Calculated results with some random noise added

When the vacancy-N pair (V_O–N_O) in cubic Sc₂O₃ is calculated with approximate HSE06 hybrid DFT, the binding energy (positive if they attract) (N_O(-1) + v_O(+1) → N_O–v_O(0)) is 0.32 eV.

We ran approximate HSE06 hybrid DFT on the Zr-F pair (Zr_Hf–F_O) in HfO₂ (space group Pca2₁, orthorhombic) and found that its binding energy (positive if they attract) (Fermi level at the host's own trapped hole's level) is 0.5 eV.

When Sc on Zr's site next to Y on Zr's site in monoclinic ZrO2 (space group P21/c) is calculated with approximate HSE06 hybrid DFT, the binding energy (positive if they attract) (Sc_Zr(-1) + Y_Zr(-1) → Sc_Zr–Y_Zr(-2)) is 0.03 eV.

When Si on Ga's site next to interstitial F in wurtzite GaN (space group P63mc) is calculated with approximate HSE06 hybrid DFT (remark: F_i can rearrange into a lower defect), the binding energy (positive if they attract) (Si_Ga(+1) + F_i(-1) → Si_Ga–F_i(0)) is 0.2 eV.

When the Si-Te pair (Siᵢ–Te_Si) in Si is calculated with approximate HSE06 hybrid DFT (remark: the host may rearrange around Te_Si–Si_i(0)), the binding energy (positive if they attract) (Te_Si(0) + Si_i(0) → Te_Si–Si_i(0)) is 2.53 eV.

We ran approximate HSE06 hybrid DFT on the Na-Mg pair (Naᵢ–Mg_Si) in quartz (SiO₂) (space group P3₂21, trigonal) and found that its binding energy (positive if they attract) (Mg_Si(-2) + Na_i(+1) → Mg_Si–Na_i(-1)) is 2.28 eV.

When the C-Al pair (C_N–Al_B) in h-BN is calculated with approximate HSE06 hybrid DFT, the binding energy (positive if they attract) (between neutral defects) is -0.37 eV.

We ran approximate HSE06 hybrid DFT on the O-H pair (Oᵢ–Hᵢ) in corundum (Al₂O₃) (remark: the host may rearrange around H_i–O_i(+3); the host may rearrange around O_i(+2)) and found that its binding energy (positive if they attract) (H_i(+1) + O_i(+2) → H_i–O_i(+3)) is -0.12 eV.